Estimates for ideal, clean interfaces

1. P4/mmm FePt(001) covered by P-31c Ti6O(10-10): surrogate r2SCAN+rVV10 work of separation W_sep 5.1 J/m²
2. Pm-3n Nb3Sn(111) on R-3m Bi(0001): surrogate r2SCAN+rVV10 work of separation W_sep 1.9 J/m²
3. Pm-3m KMgF3(100) covered by Pm-3m ScPt(111): surrogate r2SCAN+rVV10 (remark: this method failed a lab check: work of separation) work of separation W_sep 1.1 J/m²
4. Fm-3m RbF(100) covered by Pa-3 CuS2(100): surrogate r2SCAN+rVV10 (remark: this method failed a lab check: work of separation) work of separation W_sep 0.3 J/m²
5. I4/mmm BaO2(110) covered by P2_1/m MoTe2(001): surrogate r2SCAN+rVV10 (remark: this method failed a lab check: work of separation) work of separation W_sep 0.4 J/m²
6. Fm-3m Na2S(111) covered by Pm-3n V3Sb(111): surrogate r2SCAN+rVV10 (remark: this method failed a lab check: work of separation) work of separation W_sep 0.9 J/m²
7. Fm-3m YB12(110) covered by Im-3m Mo(110): surrogate r2SCAN+rVV10 work of separation W_sep 5.2 J/m²
8. P6/mmm YCu5(0001) covered by P-3m1 PtSe2(0001): surrogate r2SCAN+rVV10 work of separation W_sep 1.6 J/m²
9. P-4m2 InGaAs2(001) [zincblende (100)] covered by Fm-3m ScSb(100): surrogate r2SCAN+rVV10 (remark: this method failed a lab check: work of separation) work of separation W_sep 1.3 J/m²
10. P6_3/mcm Sc5Ge3(0001) covered by P6_222 NbSi2(0001): surrogate r2SCAN+rVV10 work of separation W_sep 3 J/m²
11. Amm2 KNbO3(010) on Fd-3m ZnCr2O4(100): surrogate r2SCAN+rVV10 work of separation W_sep 1.7 J/m²
12. P63/mmc Na3Sb(10-10) on Pnma YAlO3(110): surrogate r2SCAN+rVV10 work of separation W_sep 1.1 J/m²